Q: What does ML-r2SCAN give for monoclinic Hf$_4$GaSi (P2/c)?
A: The bulk modulus is 135 GPa.

Q: What does ML-r2SCAN give for orthorhombic TiAuGa (Ama2)?
A: The bulk modulus is 138 GPa.